# ML estimates for possibly hypothetical materials (not calculations)

1. Tl2In2SbIrS7 in R3m, No. 160: ML-r2SCAN electronic contribution to the dielectric constant from r2SCAN 9.8
2. amorphous As19Ge23Pb58: ML-r2SCAN (remark: a learned potential made the glass) zero-frequency dielectric constant 28.6
3. NbTa3Cu2O11 in Cc, No. 9: ML-r2SCAN+U estimated energy band gap 1.75 eV
4. GeTeO5 in P-1, No. 2: ML-r2SCANh static dielectric constant 9.0
5. Co2Mn3Sb2 in I4/mmm, No. 139, (001) slab: ML-r2SCAN E_vac − EF 4.41 eV
6. Hf3Zn3In3Ge3C in Fd-3m, (111) surface: an ML model of the study of adsorption in HSE06 (starting from r2SCAN's structures) HSE06 adsorption energy of N -0.69 eV
7. Bi2ZnLi4 in C2221, No. 20, (130) slab, from the bulk band edges: ML-HSE06 VBM depth below vacuum 3.70 eV
8. Ca3TeO6 in P21/c, N on O's site: ML-r2SCAN with HSE06 band edges (remark: further charges may be stable) acceptor ionization energy (1−/0) 2.59 eV